Surrogate-model predictions

P21/m vanadium pentoxide (001) grown on P-3m1 magnesium chloride (0001) was studied in surrogate r2SCAN+rVV10, where its work of separation W_sep equals 0.17 J m⁻².